Surrogate-model predictions for possibly hypothetical materials

Q: What does ML-r2SCAN meta-GGA give for BaMnSc2S5 (P63/mcm)?
A: The directionally averaged lattice thermal conductivity κl at 300 K for a monoisotopic composition (Peierls–Boltzmann equation, r2SCAN) is 2.0 W/m·K.